Estimated by a model fitted to DFT

{"compound": "ferroelectric orthorhombic HfO2", "system": "complex of an interstitial cobalt atom and an interstitial vanadium atom", "method": "ML-predicted hybrid DFT (HSE06)", "binding energy Eb (positive = bound) for Co_i[+] + vanadium_i[0] ⇌ (Co_i-vanadium_i)[+] [eV]": 0.47}